Machine-learning estimates, not calculations

## hexagonal Ti(0001) on tetragonal TaO₂(100)
ML-r2SCAN+rVV10 results
work of separation: 4.27 J/m²

## trigonal Ti₂O(0001) on monoclinic MnPS₃(001)
ML-r2SCAN+rVV10 results
remark: this method failed a lab check: work of separation
work of separation: 3.44 J/m²

## P42/mnm SnO2(101) on C2/c SrGa4O7(100)
ML-r2SCAN+rVV10 results
work of separation: 2.04 J/m²

## P42/mnm CrO2(110) on P63/mmc Zr(10-11)
ML-r2SCAN+rVV10 results
work of separation: 5.27 J/m²

## cubic Laves phase LuIr₂(111) on hexagonal Ru(10-10)
ML-r2SCAN+rVV10 results
work of separation: 4.67 J/m²

## CeO₂(111)–Cu₃Au(111) interface
ML-r2SCAN+rVV10 results
remark: this method failed a lab check: a work of adhesion's change between two substrates
work of separation: 1.05 J/m²

## tetragonal CrO₂(100) on cubic TaN(100)
ML-r2SCAN+rVV10 results
work of separation: 2.79 J/m²

## orthorhombic BaPd(010) on hexagonal TaB₂(10-11)
ML-r2SCAN+rVV10 results
work of separation: 1.37 J/m²